Surrogate-model predictions

When migration of the C_O–V_O pair in zirconia (P21/c) (monoclinic, -2 charge state) is calculated with ML-r²SCAN, the migration barrier is 2.92 eV.